Provenance: each value below was estimated by a machine-learned model emulating the named method, and none was calculated or measured. Some random noise has been added.

As for CrB-type TaB(111) covered first with F at 0.20 monolayer coverage and then with Ru(0001) (remark: this method has passed no lab check, and failed one on pairs that react), the relaxed separation energy per unit area with ML-r2SCAN+rVV10 comes out at 2.7 J/m².
In ML-r2SCAN+rVV10, the work of adhesion (energy per area to part the interface into relaxed surfaces, leaving the impurity where the energy is lower) associated with a layer of Ag(001) on a substrate of ZrO2(101) (tetragonal zirconia type) with 10.3 atoms of C per square nanometre sandwiched between them (remark: this method failed a lab check: a work of adhesion's change between two substrates) is 0.8 J/m².
Note on Ni(001) on HfO2(001) (baddeleyite type) with S at an areal density of 13.3 nm^-2 between them (remark: not checked against measurements): interfacial work of separation with ML-r2SCAN meta-GGA is 0.01 J/m².
Using ML-r2SCAN+rVV10, we find that the interfacial work of separation (both surfaces relaxed, impurity retained by the one that binds it more strongly) for an interface holding Ti at an areal density of 11.6 nm^-2 between Ag(001) and delafossite-type PtCoO2(01-12) (remark: this method has passed no lab check, and failed one on pairs that react) is 2.93 J/m².
The ML-r2SCAN+rVV10 number for the relaxed interfacial work of separation of the Sn(100)/rhombohedral trifluoride-type AlF3(01-12) junction incorporating 1/2 ML of F (remark: this method failed a lab check: a work of adhesion's change between two substrates) is about 1.05 J/m².
ML-r2SCAN meta-GGA | Co(0001) on rock salt-type BaO(001) with an amount of S equivalent to 0.60 ML between them (remark: not checked against measurements) | relaxed film-substrate work of separation | 0.44 J/m²
The predicted work of adhesion (energy per area to part the interface into relaxed surfaces, leaving the impurity where the energy is lower) for an interface holding 4.5 atoms of F per square nanometre between Al(111) and calcium hexaboride-type LaB6(111) (remark: not checked against measurements), using ML-r2SCAN meta-GGA, is about 0.4 J/m².
Density functional theory with ML-r2SCAN meta-GGA puts the relaxed interfacial work of separation for In(101) deposited over O at an areal density of 10.1 nm^-2 on C40-type NbSi2(0001) (remark: not checked against measurements) at about 0.4 J/m².
Result for CoAl(110)/Hf-terminated aluminium diboride-type HfB2(0001) with B at a dose of 4.7e14 cm^-2 between film and substrate (remark: this method has passed no lab check, and failed one on pairs that react), ML-r2SCAN+rVV10 level, relaxed work of separation (cost per unit area of detaching the film, with the impurity on the more favourable face): 5.0 J/m².
At the ML-r2SCAN+rVV10 level, the relaxed work of separation (impurity left on the energetically preferred surface) for the Mg(0001)/rock salt-type TiN(001) interface with 1.33 ML of O (remark: this method has passed no lab check, and failed one on pairs that react) is 2.27 J/m².
For a system consisting of an overlayer of Al3Sc(111) on TiSi2(001) (C49 type) with 0.50 ML of C at the buried interface (remark: not checked against measurements), the ML-r2SCAN meta-GGA impurity-modified work of separation is 2.0 J/m².
Within the ML-r2SCAN+rVV10 approximation, the relaxed separation energy per unit area for Ga2O3(010) (β-gallia type) coated with Cu(111), with Ti at 1/3 monolayer coverage at the boundary (remark: this method failed a lab check: a work of adhesion's change between two substrates) takes the value about 2.72 J/m².
Checked the ML-r2SCAN+rVV10 relaxed separation energy per unit area for a film of Nb(110) on zircon-type HfSiO4(101) with 12.0 B atoms per square nanometre at the interface (remark: this method failed a lab check: a work of adhesion's change between two substrates) and got 1.3 J/m².
